Learned estimates of DFT results for possibly hypothetical materials.

Compound	Symmetry	Method	Lowest plasma frequency [eV]
Ba4SnSbSe2	P2/m	ML-r2SCAN+rVV10	1.25
Cu5GaGe	C2/c, #15	ML-r²SCAN	5.66
La3PdGe3	Imm2	ML-r²SCAN	1.25
Y2Pt4Ga3	Cmce	ML-r²SCAN	2.89
La4Cu3Se4S4	I-42m, #121	ML-r²SCAN	0.86
Ti4PO5	C2/m, #12	ML-r²SCAN	0.88
ordered Hf2Ga0.5Al0.5	Pmmm, #47	ML-r²SCAN	2.87
W5Rh4Ir	P4/mmm, #123	ML-r²SCAN	5.83
Na3Th2In21Fe17Ag15	I4/mmm, #139	ML-r²SCAN	2.04
Zr2Ti3Nb6CoNi2	I4/mmm	ML-r²SCAN	2.38
SrYbC2Br	I4mm	ML-r²SCAN	0.49
VNi6Al	P4/mmm, #123	ML-r²SCAN	1.84